Estimates, from a fitted model

Columns: ML-estimated direct gap [eV]; ML-estimated Young's modulus E [GPa]; ML-estimated polycrystalline shear modulus [GPa]
Ga2Si2Ag3BiSe10 = 2.07, 44.4, 17.1
Li$_5$AlTe$_4$ = 2.95, 32.0, 12.7
TlMn2InSe4 = 1.87, 38.5, 15.0
Sn$_{0.1}$Ge$_{0.9}$Se = 1.01, 41.8, 17.2
(FLi3OLi3)3Bi2Cl9 = 4.99, 57, 23.1
Cs$_3$FeNaSe$_4$ = 1.45, 20.2, 7.8
Cs$_2$Mn$_2$Al$_2$Fe$_2$S$_9$ = 1.86, 37.7, 14.8
ScClO = 6.13, 71, 28.0